Estimates, from a fitted model

# ML-estimated coefficient of thermal expansion [10⁻⁶ K⁻¹]; ML-estimated room-temperature thermal conductivity [W/(m K)]
Mn3Sc2(SiO4)3, 6.6 3.81
rhombohedral C4Y5 (R-3m), 9 4.49
Pd4InMn, 13 37.9
Zr0.6Ta0.4N0.935, 7.9 38.3
V5AsBr2, 16 3.39
AlIr2, 9 13.2
AgAlTe4Zn2, 8.0 1.83
Yb0.94Eu0.06, 26 1.30
Tb2.9Ca0.1GaO6, 10 3.07
H16Na10Ni3, 32 2.84
CaF5Ga, 9 3.41
Sb0.85Dy0.15I3, 30 0.363
hexagonal AlCHf3N (P63/mmc), 7.0 18.3
ZrAl3I3N2, 16 8.0
Mn0.97Mg0.02Ca0.0096Sr0.0004SiO3, 10 2.83
Sn4Ta3Ti, 9 6.6